None of the values below was calculated or measured; each is a machine-learned estimate of what the named method would yield. Some random noise has been added.

The ML-estimated r2SCAN interface segregation energy for Cu3Se2 (relaxed from COD 9009856) on Si(001) with an interstitial Pd atom at the interface (remark: an idealized interface) is -0.7 eV.
With exchange and correlation described by ML-estimated r2SCAN, the dopant segregation energy (positive if the dopant prefers the semiconductor interior to every interface site) for a substitutional B atom at the boundary between Si(111) and a film of Mo (remark: an idealized interface) is about -0.5 eV.
The value we adopt for the ML-estimated r2SCAN segregation energy of Al on the Ge sublattice at the boundary between Ge(111) and a film of Mo3Ge (remark: an idealized interface) is -0.9 eV.
The predicted energy of segregation (dopant at the optimal interface site minus dopant in the semiconductor) for one N atom in place of a host Si atom placed at the amorphous Dy0.6Hf0.4O1.7-on-SiGe3(001) interface (remark: an idealized interface; a learned potential made the glass), using ML-estimated r2SCAN, is about -2.9 eV.
The ML-estimated r2SCAN number for the best-site segregation energy (interface minus semiconductor interior) of a single O interstitial at the interface between Zn and Si(111) (remark: an idealized interface) is about -0.4 eV.
Method: ML-estimated r2SCAN; property: best-site segregation energy (interface minus semiconductor interior); structure: the As_Si substitutional defect at an interface site in the amorphous Al0.5Ca0.5O0.91N0.23/Si3Ge(001) stack (remark: an idealized interface; a learned potential made the glass); value: about -0.5 eV.
Method: ML-estimated r2SCAN; property: interface segregation energy; structure: a substitutional As atom at the junction of amorphous ScTaO4 and Si(001) (remark: an idealized interface; a learned potential made the glass); value: -0.6 eV.
